Machine-learning estimates, not calculations

Q: What does ML-r2SCAN+rVV10 give for SiO2 (001) (P41212) covered by hexagonal WC (11-20) (remark: this method failed a lab check: work of separation)?
A: The separation work is 2.5 J m-2.

Task: estimate the ML-r2SCAN+rVV10 result for Fddd TiSi2(010) on P63/mmc Co(10-10).
Answer: separation work 4.31 J m-2

Task: estimate the ML-r2SCAN+rVV10 result for Cmcm ZrSi2(021) on Pnma PtSi(101).
Answer: separation work 2.8 J m-2

Task: estimate the ML-r2SCAN+rVV10 result for tetragonal Ga2AsP (112) [zincblende (110)] covered by tetragonal BaO2 (001).
Answer: separation work 0.45 J m-2

Q: What does ML-r2SCAN+rVV10 give for rhombohedral BaTiF6 (10-10) covered by orthorhombic Co2Si (001) (remark: this method failed a lab check: work of separation)?
A: The separation work is 0.41 J m-2.

Q: What does ML-r2SCAN+rVV10 give for P63/mmc Zr(10-11) on C2/m TiO(20-1)?
A: The separation work is 2.74 J m-2.

Task: estimate the ML-r2SCAN+rVV10 result for hexagonal Ho (0001) covered by tetragonal Ni2B (101).
Answer: separation work 4.18 J m-2

Task: estimate the ML-r2SCAN+rVV10 result for cubic BaMoO3 (100) covered by tetragonal WSi2 (101).
Answer: separation work 2.16 J m-2

Q: What does ML-r2SCAN+rVV10 give for bcc Li (110) covered by tetragonal NbP (001)?
A: The separation work is 2.14 J m-2.

Q: What does ML-r2SCAN+rVV10 give for P6/mmm TiB2(10-12) on F-43m InP(100) (remark: this method failed a lab check: work of separation)?
A: The separation work is 2.88 J m-2.

Q: What does ML-r2SCAN+rVV10 give for rhombohedral GeTe (11-20) covered by hexagonal Al5C3N (0001)?
A: The separation work is 0.5 J m-2.

Task: estimate the ML-r2SCAN+rVV10 result for hexagonal MoTe2 (0001) covered by hexagonal NbSe2 (0001) (remark: this method failed a lab check: work of separation).
Answer: separation work 0.42 J m-2

Q: What does ML-r2SCAN+rVV10 give for monoclinic MgMoO4 (010) covered by cubic NiAl (111) (remark: this method failed a lab check: work of separation)?
A: The separation work is 0.7 J m-2.

Q: What does ML-r2SCAN+rVV10 give for rhombohedral IrF3 (10-14) covered by cubic ZrC (100) (remark: this method failed a lab check: work of separation)?
A: The separation work is 2.72 J m-2.

Q: What does ML-r2SCAN+rVV10 give for L12 HfIr3 (100) covered by orthorhombic Y3Ge5 (011)?
A: The separation work is 4.68 J m-2.

Task: estimate the ML-r2SCAN+rVV10 result for orthorhombic KCuO2 (010) covered by hexagonal PtSb (10-10) (remark: this method failed a lab check: work of separation).
Answer: separation work 0.43 J m-2

Q: What does ML-r2SCAN+rVV10 give for tetragonal Pt3Ge (211) covered by rhombohedral PdCoO2 (01-12)?
A: The separation work is 1.94 J m-2.

Q: What does ML-r2SCAN+rVV10 give for Y(0001) on IrSi(011) (MnP structure) (remark: this method has passed no lab check, and failed one on pairs that react)?
A: The ideal work of separation (W_sep) is 3.89 J m-2.

Q: What does ML-r2SCAN+rVV10 give for I4/mcm Nb5Ge3(110) on Pm-3n V3Sn(110)?
A: The separation work is 4.98 J m-2.

Q: What does ML-r2SCAN+rVV10 give for cubic YPt3 (100) covered by hexagonal Hf (10-10)?
A: The separation work is 5.49 J m-2.

Q: What does ML-r2SCAN+rVV10 give for Pm-3m ErMg(110) on F-43m Li2AgSb(110) (remark: this method failed a lab check: work of separation)?
A: The separation work is 1.67 J m-2.

Q: What does ML-r2SCAN+rVV10 give for MoSi2-type TaNi2 (001) covered by cubic Co2MnGa (110)?
A: The separation work is 4.34 J m-2.

Task: estimate the ML-r2SCAN+rVV10 result for cubic CsBr (100) covered by tetragonal Ba3TiS5 (001).
Answer: separation work 0.67 J m-2

Q: What does ML-r2SCAN+rVV10 give for orthorhombic InPO4 (001) covered by bcc Ta (110) (remark: this method failed a lab check: work of separation)?
A: The separation work is 2.41 J m-2.